ML-DFT-r2SCAN gives W2VMn3 in Amm2 a bare plasma frequency ω<sub>pl</sub> of 2.31 eV.

ML-DFT-r2SCAN predicts that VRh<sub>6</sub>Ir in P4/mmm, tetragonal has a bare plasma frequency ω<sub>pl</sub> of 5.91 eV.

ML-DFT-r2SCAN predicts that Sr<sub>2</sub>PdGa in R3m, rhombohedral has a bare plasma frequency ω<sub>pl</sub> of 3.98 eV.

ML-DFT-r2SCAN gives TiZn<sub>3</sub>C<sub>2</sub>Se<sub>2</sub> in P3m1, trigonal a bare plasma frequency ω<sub>pl</sub> of 3.35 eV.

ML-DFT-r2SCAN gives Y2Zr6Al3Si3Pt3 in Cmmm a bare plasma frequency ω<sub>pl</sub> of 2.47 eV.

ML-DFT-r2SCAN gives Ni<sub>5</sub>Ga<sub>2</sub>Si in I4/mmm, tetragonal a bare plasma frequency ω<sub>pl</sub> of 4.47 eV.

ML-DFT-r2SCAN gives Mg<sub>2</sub>CuSn in P2<sub>1</sub>/m, monoclinic a bare plasma frequency ω<sub>pl</sub> of 5.37 eV.

ML-DFT-r2SCAN gives Sc<sub>8</sub>Ru<sub>2</sub>Ni in Imm2, orthorhombic a bare plasma frequency ω<sub>pl</sub> of 1.85 eV.